Rough figures, taken from calculations and perturbed at random

Interstitial Zr (Zr_i) diffusion in rhombohedral yttrium oxide fluoride (R-3m) (q=+4) was studied in approximate r²SCAN (remark: In r2SCAN the search met a form with two or more host atoms on other elements' sites, 3.4 eV under the path's top; The lowest form's or the saddle's largest moves, in the smaller cell and then in HSE06, add up to over 0.8 Å, so HSE06's value is less sure), where its migration energy in the (0 0 1) plane equals 3.23 eV.
O-vacancy-assisted migration of O-site C in rutile titanium(IV) oxide (P42/mnm) (q=0) was studied in approximate r²SCAN (remark: The test that the top is a first-order saddle didn't settle), where its Em (3D) equals 1.38 eV.
Interstitial Cu (Cu_i) diffusion in θ-aluminum(III) oxide (C2/m) (q=+1) was studied in approximate r²SCAN, where its energy barrier for migration along [0 1 0] equals 0.44 eV.
Within approximate HSE, interstitial Al (Al_i) diffusion in hexagonal boron nitride (P63/mmc) (q=+1) is found to have a migration energy in the (0 0 1) plane of 0.27 eV.
Within approximate r²SCAN, interstitial As (As_i) diffusion in polar orthorhombic hafnium(IV) oxide (Pca21) (q=-1) is found to have an energy barrier for migration along [1 0 0] of 0.28 eV.
Interstitial Ge (Ge_i) diffusion in tetragonal tin(II) oxide (P4/nmm) (q=+2) was studied in approximate r²SCAN, where its migration energy in the (0 0 1) plane equals 0.24 eV.
Within approximate r²SCAN, Te-vacancy-assisted migration of Te-site Se in zinc telluride (q=0) is found to have an Em (3D) of 1.71 eV.
Ga-vacancy-assisted migration of Ga-site Ti in gallium mononitride (q=-2) was studied in approximate HSE, where its migration energy in the (0 0 1) plane equals 2.18 eV.